Machine-learning estimates, not calculations

crystal	space group	system	theory	remark	result
monoclinic HfO$_{2}$	P2$_{1}$/c, No. 14	As replacing O complexed with an interstitial Cu atom	ML-predicted HSE06 hybrid DFT	shallow levels aren't counted	E(0/-2) - E$_{VBM}$ 5.02 eV
monoclinic ZrO2	P21/c	Li on Zr's site next to W on Zr's site	ML-predicted HSE06 hybrid DFT	shallow levels aren't counted	E(-1/-2) - E$_{VBM}$ 3.65 eV